Machine-learning estimates, not calculations

[ML-estimated r2SCAN+rVV10] P-3m1 Ti2O(0001) on Pm-3m Pd3Sn(111): work of separation = 4.7 J m-2
[ML-estimated r2SCAN+rVV10] P63/mmc Nb2GaC(0001) on Cmcm LaRh(010): work of separation = 2.8 J m-2
[ML-estimated r2SCAN+rVV10] Ca(111) on CaO(110) (rock salt structure) (remark: this method failed a lab check: a work of adhesion's change between two substrates): work of separation = 1.3 J m-2
[ML-estimated r2SCAN+rVV10] GaF3 (10-14)/FeSe2 (010) interface: work of separation = 1 J m-2
[ML-estimated r2SCAN+rVV10] Ti (10-11)/Nb5Ge3 (110) interface: work of separation = 4.4 J m-2
[ML-estimated r2SCAN+rVV10] Ti8C5 (01-12)/Ir3Ge7 (100) interface: work of separation = 2.9 J m-2
[ML-estimated r2SCAN+rVV10] film of W (110) on Ta2Si (112) (remark: this method has passed no lab check, and failed one on pairs that react): work of separation = 4.8 J m-2
[ML-estimated r2SCAN+rVV10] Fe (110)/VH2 (110) interface: work of separation = 4 J m-2
[ML-estimated r2SCAN+rVV10] TiGa3 (101)/Ti2GaC (0001) interface: work of separation = 3.8 J m-2
[ML-estimated r2SCAN+rVV10] NiMnSb (110)/Ni3Si (110) interface: work of separation = 3.7 J m-2
[ML-estimated r2SCAN+rVV10] P-3m1 BaMg2P2(10-11) on F-43m SiC(100): work of separation = 2.3 J m-2
[ML-estimated r2SCAN+rVV10] film of Ca (111) on Ta2B (101) (remark: this method has passed no lab check, and failed one on pairs that react): work of separation = 2.3 J m-2
[ML-estimated r2SCAN+rVV10] I41/amd YSi2(101) on Pm-3m HoMg(100): work of separation = 2.7 J m-2
[ML-estimated r2SCAN+rVV10] FeAl6 (100)/cubic CdSe (110) interface (remark: this method failed a lab check: work of separation): work of separation = 1.1 J m-2
[ML-estimated r2SCAN+rVV10] tetragonal YSi2 (001)/SrS (100) interface (remark: this method failed a lab check: work of separation): work of separation = 0.6 J m-2
[ML-estimated r2SCAN+rVV10] Fe2B (001)/TaIr3 (100) interface: work of separation = 5.6 J m-2
[ML-estimated r2SCAN+rVV10] Ti2InN (10-10)/PtCoO2 (01-12) interface: work of separation = 2.3 J m-2
[ML-estimated r2SCAN+rVV10] P-31m BaSb2O6(10-12) on I-42m Cu2CdSnS4(001): work of separation = 0.8 J m-2
[ML-estimated r2SCAN+rVV10] Tl(0001) on TiSi2(010) (C49 structure) (remark: this method has passed no lab check, and failed one on pairs that react): work of separation = 1.3 J m-2
[ML-estimated r2SCAN+rVV10] I4/mcm Pt3Ge(101) on Fm-3m Pt(110): work of separation = 3.7 J m-2
[ML-estimated r2SCAN+rVV10] FeP2 (001)/SiO2 (101) (P41212) interface: work of separation = 1.7 J m-2
[ML-estimated r2SCAN+rVV10] Pd2Si (0001)/Cs2GeF6 (111) interface (remark: this method failed a lab check: work of separation): work of separation = 0.4 J m-2
[ML-estimated r2SCAN+rVV10] CaCrO4 (100)/TbAsO4 (100) interface: work of separation = 1.4 J m-2
[ML-estimated r2SCAN+rVV10] β-Co (100)/CoSb3 (110) interface (remark: this method failed a lab check: work of separation): work of separation = 2.9 J m-2